At the ML-r²SCAN level, ordered ZnSe0.5S0.5 (space group No. 115) shows a shear modulus μ of 32.8 GPa.

At the ML-r²SCAN level, Pt5In8Ti3Mg4Sm10 (space group No. 123) shows a shear modulus μ of 39.9 GPa.

At the ML-r²SCAN level, Ag10Ti5Sr3Ba2S20 (space group No. 147) shows a shear modulus μ of 16.8 GPa.

At the ML-r²SCAN level, Al3RhTi2 (space group No. 194) shows a shear modulus μ of 89 GPa.

At the ML-r2SCAN+rVV10 level, Sc6Rb2S9 (space group No. 139) shows a shear modulus μ of 34.7 GPa.

At the ML-r²SCAN level, Cu2Nb3 (space group No. 139) shows a shear modulus μ of 53 GPa.

At the ML-r2SCAN+rVV10 level, C4H4HgN3O3 (space group No. 62) shows a shear modulus μ of 7.8 GPa.

According to ML-r²SCAN, Mo3Ge2Fe4 (space group P4/nmm) has a shear modulus μ of 79 GPa.

At the ML-r²SCAN level, Hf3Cu2NiP3 (space group R3m) shows a shear modulus μ of 80 GPa.

According to ML-r²SCAN, Pt9Ni5Co4 (space group No. 65) has a shear modulus μ of 99 GPa.

According to ML-r²SCAN, Rh2Ta6Zr3Tb2C11 (space group No. 38) has a shear modulus μ of 153 GPa.

According to ML-r²SCAN, ordered Hf0.25Ti0.75N (space group No. 139) has a shear modulus μ of 189 GPa.

According to ML-r²SCAN, Mg3InGa5Pt6 (space group R-3m) has a shear modulus μ of 36.6 GPa.

At the ML-r²SCAN level, Al2Pd3Ti4 (space group No. 156) shows a shear modulus μ of 50 GPa.

According to ML-r²SCAN, LaCrO4 (lanthanum chromate(V)) (space group No. 141) has a shear modulus μ of 34.4 GPa.

At the ML-r2SCAN+U level, Ca16Cr15TaS48 (space group P-1) shows a shear modulus μ of 32.9 GPa.

At the ML-r²SCAN level, Gd3FeSi3 (space group C2/m) shows a shear modulus μ of 60 GPa.

At the ML-r²SCAN level, Zn2InMgBa (space group No. 65) shows a shear modulus μ of 22.0 GPa.

According to ML-r²SCAN, Pt2Ga2Zn6La3Ca7 (space group No. 123) has a shear modulus μ of 25.6 GPa.

According to ML-GGA-PBEsol, NbPO (space group No. 71) has a shear modulus μ of 95 GPa.

At the ML-r²SCAN level, Ca3Rh5Pd (space group P-3m1) shows a shear modulus μ of 49 GPa.

At the ML-r2SCAN+U level, Ga3MnNa3O8 (space group No. 166) shows a shear modulus μ of 77 GPa.

According to ML-r²SCAN, YMg7Sc12Ir4Pt2 (space group R3m) has a shear modulus μ of 33.0 GPa.

According to ML-r²SCAN, Zr3Ge2B4 (space group No. 12) has a shear modulus μ of 124 GPa.

At the ML-GGA-PBEsol level, MgInCu6Ni4Au4 (space group C2) shows a shear modulus μ of 48.4 GPa.

At the ML-r²SCAN level, Al4Au4MgCaGe4 (space group No. 164) shows a shear modulus μ of 31.9 GPa.

At the ML-r²SCAN level, Pd2Th3Ge4 (space group No. 82) shows a shear modulus μ of 45.4 GPa.

At the ML-r²SCAN level, GaPrU (space group No. 189) shows a shear modulus μ of 27.8 GPa.

At the ML-r²SCAN level, PdMn2Te6 (space group No. 14) shows a shear modulus μ of 19.6 GPa.

At the ML-r²SCAN level, ZrAgHg (space group Pnma) shows a shear modulus μ of 34.8 GPa.

At the ML-r²SCAN level, Cr4In3Ag3S12 (space group P63mc) shows a shear modulus μ of 27.5 GPa.

According to ML-r2SCAN+U, Ni7RuO16 (space group P-3m1) has a shear modulus μ of 46.8 GPa.